{"compound": "crystalline Pd3Y on amorphous HfO2", "method": "ML-DFT-r2SCAN", "remark": "a learned potential made the glass; this method failed a lab check", "effective work function [eV]": 4.20}
{"compound": "amorphous As90Sc10 oxide", "method": "ML-DFT-r2SCAN", "remark": "a learned potential made the glass", "estimated gap with tail states [eV]": 3.32}
{"compound": "Pd₃Rh₂Fe₃", "space_group": "Pmmm", "method": "ML-DFT-r2SCAN", "shear modulus [GPa]": 77}
{"compound": "Mg10Al3In2Ru5", "space_group": "Cmme", "system": "(001) surface", "method": "ML-DFT-r2SCAN", "surface energy [J/m2]": 0.88}